These notes report only estimates from a machine-learned model of what the named methods would give, not calculations or measurements. Some random noise has been added.

With estimated hybrid DFT (HSE06), the capture energy (drop in energy on adding one neutral interstitial to the neutral cluster) for one B atom in an interstitial position bound to a single AsV defect in diamond cubic Si (Fd-3m) is 6.6 eV.
Estimated binding energy (> 0 is attractive) for neutral pair from neutral constituents for a complex of an In dopant on a Si site and a Bi dopant on a Ge site (In_Si–Bi_Ge) in zinc-blende Si0.5Ge0.5 (an ordered alloy) (estimated hybrid DFT (HSE06)): about 1.2 eV.
The short answer is that the estimated r²SCAN+rVV10 separation energy per unit area (after relaxation, impurity kept on the side that minimizes the energy) for Pb(001)/Mo2C(111) with Cl at a coverage of 1.58 ML between film and substrate (remark: this method has passed no lab check, and failed one on pairs that react) is about 1.5 J m-2.
The incremental binding energy (separate cluster and interstitial minus the combined complex, all neutral) obtained with estimated hybrid DFT (HSE06) for the complex formed when an interstitial Al atom joins a vacancy whose nearest neighbours include two C in Ge is about 6.49 eV.
The value we adopt for the estimated r²SCAN+rVV10 relaxed separation energy per unit area of the Re(0001)/PdSi(011) junction incorporating 0.38 ML of Al (remark: this method has passed no lab check, and failed one on pairs that react) is 3.5 J m-2.
With the estimated DFT (r2SCAN) functional, the relaxed interfacial work of separation for the Y(0001)/MoN(10-10) stack with 2.3e14 atoms/cm² of C between the layers (remark: not checked against measurements) works out to 2.4 J m-2.
Evaluating the overall cluster binding energy (all species neutral, positive when more stable than the fully separated parts) for the vacancy-centred Te3SV cluster in diamond-cubic germanium with estimated hybrid DFT (HSE06) gives 8.7 eV.
For a calcium–hafnium defect pair (Ca_Ce–Hfᵢ) in fluorite cerium(IV) oxide, the binding energy (positive if they attract) (between neutral defects) at the estimated hybrid DFT (HSE06) level of theory is about 3.88 eV.
Density functional theory with estimated r²SCAN+rVV10 puts the relaxed work of separation (impurity left on the energetically preferred surface) for the Al(001)-on-corundum-type Al2O3(0001) interface carrying 6.1e14 Zr atoms per square centimetre (remark: this method failed a lab check: a work of adhesion's change between two substrates) at 2.1 J m-2.
